compound  symmetry  case  functional  migration barrier [eV]
ordered Ga₁.₅Al₀.₅O₃  R3̄  O vacancy diffusion, ion charge: -2, path: the easiest  ML-HSE06 on a learned potential's paths  1.4
Hg₄ZrTi₃O₁₂  I4mm  Hg vacancy diffusion, ion charge: 2, path: the easiest  ML-HSE06 on a learned potential's paths  1.5
SrNb₈Tl₂O₂₂  Pbam  O vacancy diffusion, ion charge: -2, path: the easiest  ML-HSE06 on a learned potential's paths  0.8
Zn₆PdO₈  Fm3̄m  Zn hopping between interstitial positions, ion charge: 2, path: the easiest  ML-r2SCAN on a learned potential's paths  1.0
CaZn₄Ga₇Se₁₅  Cc  Ca vacancy diffusion, ion charge: 2, path: the easiest  ML-r2SCAN+rVV10 on a learned potential's paths  1.6
Sm₂Zr₄Al₁₂Co₅Si₆  Cmmm  Sm vacancy diffusion, path: the easiest  ML-r2SCAN on a learned potential's paths  3.2
CaHgSi₂P₄  I4̄  Si vacancy diffusion, ion charge: 3, path: the easiest  ML-HSE06 on a learned potential's paths  1.0
Cd4SeS3  P-43m  S migration by the interstitial mechanism, path: the easiest  ML-HSE06 on a learned potential's paths  0.6
pentavanadium trisilicide (V₅Si₃)  I4/mcm  vanadium vacancy diffusion, path: the easiest  ML-r2SCAN on a learned potential's paths  0.9
PbSi₂Se₂  P3̄m1  Si hopping between interstitial positions, ion charge: 1, path: the easiest  ML-r2SCAN+rVV10 on a learned potential's paths  0.7
MgSe₂  R3̄m  Se vacancy diffusion, ion charge: -2, path: the easiest  ML-HSE06 on a learned potential's paths  0.8
Al₂CTe  Pna2₁  Te vacancy diffusion, ion charge: 3, path: the easiest  ML-r2SCAN on a learned potential's paths  1.9
B₂CuO₄  P4/ncc  O vacancy diffusion, ion charge: -2, path: the easiest  ML-HSE06 on a learned potential's paths  1.1
Fe₃CoN  Pm3̄m  N vacancy diffusion, path: the easiest  ML-r2SCAN on a learned potential's paths  2.7
GeZrO₄  P1̄  O vacancy diffusion, ion charge: -2, path: the easiest  ML-HSE06 on a learned potential's paths  0.8
Cs₂TeBrClF₄  P1̄  F vacancy diffusion, ion charge: -1, path: the easiest  ML-r2SCAN on a learned potential's paths  0.3
HfZr5Si4  P4/m  Zr migration by the interstitial mechanism, path: the easiest  ML-r2SCAN on a learned potential's paths  0.7
yttrium(III) sulfide (Y₂S₃)  Fddd  S vacancy diffusion, ion charge: -2, path: the easiest  ML-r2SCAN on a learned potential's paths  1.6
Ba₇NiTa₁₆O₄₈  Cm  Ta hopping between interstitial positions, ion charge: 1, path: the easiest  ML-r2SCAN on a learned potential's paths  2.7
Zn₃BeS₄  I4̄2m  S vacancy diffusion, ion charge: -2, path: the easiest  ML-HSE06 on a learned potential's paths  1.7
Ga₂TiO₅  Pnma  Ti vacancy diffusion, ion charge: 2, path: the easiest  ML-r2SCAN on a learned potential's paths  1.9
Ca₉Ge₃N₂  P3̄m1  N vacancy diffusion, path: the easiest  ML-r2SCAN on a learned potential's paths  2.3
K₂Fe(NO₃)₄  P2₁/c  K hopping between interstitial positions, ion charge: 1, path: the easiest  ML-r2SCAN on a learned potential's paths  0.6
Pb₃Ti₂O₇  Imm2  Pb vacancy diffusion, ion charge: 2, path: the easiest  ML-HSE06 on a learned potential's paths  2.0
Li₂TaO₃  C2  O vacancy diffusion, ion charge: -2, path: the easiest  ML-HSE06 on a learned potential's paths  1.5
ordered ZnSe₀.₂₅Te₀.₇₅  P4̄3m  Te vacancy diffusion, ion charge: -2, path: the easiest  ML-r2SCAN on a learned potential's paths  1.7
K₂NbSi₆O₁₅  P1̄  O vacancy diffusion, ion charge: -2, path: the easiest  ML-r2SCAN on a learned potential's paths  1.2
CaP2  P43212  Ca migration by the vacancy mechanism, charge: 2, path: the easiest  ML-HSE06 on a learned potential's paths  0.7
PbSbBi₂  P4/mmm  Bi vacancy diffusion, ion charge: -2, path: the easiest  ML-r2SCAN+rVV10 on a learned potential's paths  0.6
Ce₃Al  Cmcm  Ce vacancy diffusion, path: the easiest  ML-r2SCAN on a learned potential's paths  0.4
Ni₇MgAs₂  I4/mmm  Ni hopping between interstitial positions, path: the easiest  ML-r2SCAN on a learned potential's paths  0.6
ZnSiSb2  I-42d  Zn migration by the interstitial mechanism, charge: 2, path: the easiest  ML-r2SCAN on a learned potential's paths  0.3